Machine-learning estimates for known or invented materials (not first-principles results).

| Compound | Symmetry | Method | VBM depth below vacuum [eV] |
|---|---|---|---|
| ordered Mg0.25Zn0.75S (0001) surface | R-3m | ML-r2SCAN | 6.2 |